ML-r2SCAN+rVV10 with HSE06 band edges gives arsenene monolayer contacted by tungsten(110) (remark: this method failed a lab check) an n-type Schottky barrier of 0.9 eV.

ML-r2SCAN+U+rVV10 gives vanadyl selenite (VO(SeO₃)) (space group #14) a bulk modulus B0 of 53 GPa.

ML-r²SCAN gives Y₃Pt on an amorphous silica substrate (remark: a learned potential made the glass; this method failed a lab check) an effective work function of 3.2 eV.

ML-r2SCAN+rVV10 predicts that R-3m SrCN2(01-12) on P63/mmc WS2(0001) (remark: this method failed a lab check) has an ideal work of separation (W_sep) of 0.3 J/m^2.